Estimates for ideal, clean interfaces

Crystal & Functional & Remark & W$_{sep}$ [J m⁻²] \\
\hline
film of hexagonal Ru(10-11) on rhombohedral RbHoS$_2$(0001) & surrogate r2SCAN+rVV10 & this method failed a lab check: work of separation & 0.42 \\
Fd-3m ZrMo2(100) on I41/amd YSi2(101) & surrogate r2SCAN+rVV10 & - & 3.79 \\
film of trigonal Sb$_2$Te(0001) on hexagonal K$_3$As(10-10) & surrogate r2SCAN+rVV10 & this method failed a lab check: work of separation & 0.39 \\
P213 PdGa(100) on Fd-3m C(100) & surrogate r2SCAN+rVV10 & this method failed a lab check: work of separation & 2.58 \\
film of orthorhombic CoB(210) on monoclinic Ni$_3$Sn$_4$(100) & surrogate r2SCAN+rVV10 & - & 3.03 \\
film of tetragonal VNi$_3$(112) on tetragonal Sn(100) & surrogate r2SCAN+rVV10 & - & 2.95 \\
film of tetragonal AlInP$_2$(112) [zincblende (110)] on cubic ZrOS(110) & surrogate r2SCAN+rVV10 & - & 1.52 \\
film of body-centered cubic Nb(110) on tetragonal SrNb$_4$O$_6$(001) & surrogate r2SCAN+rVV10 & - & 2.08 \\
film of tetragonal BaWO$_4$(001) on orthorhombic Sr$_3$Sn$_2$O$_7$(100) & surrogate r2SCAN+rVV10 & - & 0.93 \\
film of orthorhombic Hf$_3$AlN(021) on cubic TiRu(100) & surrogate r2SCAN+rVV10 & - & 5.39 \\
film of rhombohedral KLuS$_2$(10-14) on cubic Rb$_2$S(110) & surrogate r2SCAN+rVV10 & - & 0.4 \\
film of hexagonal NiSb(10-10) on tetragonal TaAs(103) & surrogate r2SCAN+rVV10 & - & 1.23 \\
film of zircon-type CaCrO$_4$(100) on rhombohedral KPrO$_2$(0001) & surrogate r2SCAN+rVV10 & - & 0.71 \\
film of tetragonal YB$_4$(100) on rhombohedral Sb$_2$Te$_2$Se(0001) & surrogate r2SCAN+rVV10 & this method failed a lab check: work of separation & 1.52 \\
film of monoclinic Sr$_2$Ru$_3$O$_{10}$(10-1) on cubic BaMoO$_3$(100) & surrogate r2SCAN+rVV10 & - & 3.02 \\
film of cubic CoSi(100) on spinel ZnRh$_2$O$_4$(100) & surrogate r2SCAN+rVV10 & this method failed a lab check: work of separation & 2.97 \\